Properties predicted by machine learning for known or invented materials.

ML-r2SCAN meta-GGA run on Te3Bi in P63/mmc finished: elastic shear modulus = 7.9 GPa